ML estimates:

crystal, space group, case, theory, remark, result
GaN–a-Zr0.7Ca0.3O1.7 interface, -, -, ML-r²SCAN with hybrid band edges, a learned potential made the glass; this method failed a lab check, electron tunneling barrier 1.6 eV
melt-quenched amorphous Ge8As4Te80Se8 (at.%), -, -, an ML model of a learned potential, -, density ρ 5.5 g/cc
amorphous Al43C27H30 at 1.916 g/cm³, -, -, ML-r²SCAN+rVV10, a learned potential made the glass, modulus of elasticity 110 GPa
Al2TiS6, "P-31m, #162", (0001)-oriented surface, ML-r²SCAN+D4, -, surface energy 0.1 J/m^2